Estimated by a model fitted to DFT

{"formula": "hexagonal ScB2(11-20) on orthorhombic BaI2(100)", "xc": "estimated r²SCAN+rVV10", "remark": "this method failed a lab check: work of separation", "work of separation [J/m²]": 0.55}
{"formula": "cubic ScPt(110) on trigonal SnSe2(0001)", "xc": "estimated r²SCAN+rVV10", "remark": "this method failed a lab check: work of separation", "work of separation [J/m²]": 2.17}
{"formula": "CsCl-type LiTl(110) on cubic NiMnSb(111)", "xc": "estimated r²SCAN+rVV10", "work of separation [J/m²]": 1.86}
{"formula": "hexagonal TiB2(10-12) on emplectite BiCuS2(001)", "xc": "estimated r²SCAN+rVV10", "remark": "this method failed a lab check: work of separation", "work of separation [J/m²]": 3.01}